ML-r2SCAN predicts that rhombohedral Mo2PPd2Si [R-3m, No. 166] has a resistivity at 300 K of 44.1 μΩ cm.